Machine-learning estimates, not calculations

compound, symmetry, system, method, remark, result
α-Al2O3, R-3c, In on Al's site next to Nb on Al's site, ML-HSE06, -, binding energy (positive if they attract) (In_Al(0) + Nb_Al(-1) → In_Al–Nb_Al(-1)) 0.46 eV
c-silicon, -, palladium–manganese defect pair (Pd_Si–Mn_i), ML-HSE06, -, binding energy (positive if they attract) (Pd_Si(-1) + Mn_i(+1) → Pd_Si–Mn_i(0)) 1.46 eV
monoclinic HfO2, P21/c, interstitial H next to interstitial Mn, surrogate HSE06, shallow levels aren't counted, transition level above valence band (-1/-2) 4.83 eV
zincblende gallium arsenide, F-43m, fluorine–selenium defect pair (FAs–SeAs), estimated HSE06, -, binding energy (positive if they attract) (F_As(-2) + Se_As(+1) → F_As–Se_As(-1)) 1.02 eV
rhombohedral LAO, -, magnesium–manganese defect pair (MgAl–MnAl), surrogate HSE06, -, binding energy (positive if they attract) (Mg_Al(-1) + Mn_Al(-1) → Mg_Al–Mn_Al(-2)) -0.11 eV
monoclinic gallium(III) oxide, -, phosphorus–tantalum defect pair (PO–TaGa), surrogate HSE06, -, binding energy (positive if they attract) (P_O(+1) + Ta_Ga(+2) → P_O–Ta_Ga(+3)) -0.66 eV
diamond (carbon), -, oxygen–titanium defect pair (OC–TiC), surrogate HSE06, -, binding energy (positive if they attract) (O_C(+2) + Ti_C(0) → O_C–Ti_C(+2)) 3.14 eV
wurtzite GaN, P63mc, O on N's site next to interstitial Ga, ML-predicted HSE06, shallow levels aren't counted, transition level above valence band (+2/+1) 2.5 eV
h-boron nitride, -, phosphorus–iron defect pair (P_B–Fe_i), estimated HSE06, shallow levels aren't counted, transition level below conduction band (+2/+1) 3.83 eV
alpha-quartz silica, P3_221, arsenic–hafnium defect pair (AsSi–HfSi), estimated HSE06, shallow levels aren't counted, transition level above valence band (+1/-1) 4.12 eV
4H-SiC, P63mc, Ga on C's site next to interstitial F, ML-HSE06, shallow levels aren't counted, transition level above valence band (-1/-2) 2.01 eV
zircon-type hafnium silicate, -, boron–beryllium defect pair (BSi–BeSi), surrogate HSE06, -, binding energy (positive if they attract) (B_Si(+1) + Be_Si(+1) → B_Si–Be_Si(+2)) 0.78 eV
wurtzite aluminum nitride, -, "rhenium diffusing interstitially, charge state 0", ML-r2SCAN, -, migration barrier 1.61 eV
bixbyite yttria, -, "migration of the K_Y–v_Y pair, charge state -5", surrogate r2SCAN, -, migration barrier 2.53 eV
cubic boron arsenide, F-43m, germanium–carbon defect pair (Ge_B–C_i), ML-HSE06, -, binding energy (positive if they attract) (Fermi level at the conduction band's bottom) 0.15 eV
BeO, P63mc, "Cu migration by the interstitial mechanism, wurtzite, charge +2", ML-estimated r2SCAN, -, migration barrier 0.84 eV
Si2N2O, Cmc21, interstitial Be next to interstitial Ni, estimated HSE06, shallow levels aren't counted, transition level above valence band (+2/0) 3.51 eV
ordered zincblende Si0.5Ge0.5, -, "carbon diffusing interstitially, charge state -2", ML-estimated HSE06, -, migration barrier 0.89 eV
zincblende aluminum arsenide, -, "palladium diffusing interstitially, charge state +2", ML-HSE06, -, migration barrier 0.76 eV
c-indium(III) oxide, -, aluminum–niobium defect pair (AlIn–NbIn), surrogate HSE06, -, binding energy (positive if they attract) (between neutral defects) 0.11 eV
wurtzite zinc oxide, -, gallium–tin defect pair (GaZn–SnZn), ML-estimated HSE06, -, binding energy (positive if they attract) (Ga_Zn(+1) + Sn_Zn(+1) + e⁻ → Ga_Zn–Sn_Zn(+1)) -0.05 eV
zincblende indium phosphide, -, rhenium–zinc defect pair (ReIn–ZnIn), estimated HSE06, -, binding energy (positive if they attract) (Re_In(+1) + Zn_In(-1) → Re_In–Zn_In(0)) 0.31 eV
monoclinic zirconium dioxide, P2_1/c, beryllium–tungsten defect pair (BeZr–WZr), ML-estimated HSE06, -, binding energy (positive if they attract) (Be_Zr(-2) + W_Zr(0) → Be_Zr–W_Zr(-2)) 0.2 eV
rutile titanium dioxide, -, iron–sulfur defect pair (FeTi–SO), ML-estimated HSE06, -, binding energy (positive if they attract) (Fe_Ti(0) + S_O(+6) → Fe_Ti–S_O(+6)) 0.62 eV
fluorite calcium fluoride, -, phosphorus–yttrium defect pair (PF–YCa), surrogate HSE06, shallow levels aren't counted, transition level above valence band (+3/+2) 3.05 eV
diamond-cubic germanium, -, carbon–tellurium defect pair (CGe–TeGe), estimated HSE06, -, binding energy (positive if they attract) (Fermi level at mid-gap) -0.21 eV
InGaZnO4, P2/m, "Ag on Ga's site next to Sc on Ga's site, an ordered alloy", ML-predicted HSE06, -, binding energy (positive if they attract) (Ag_Ga(0) + Sc_Ga(0) → Ag_Ga–Sc_Ga(0)) 0.11 eV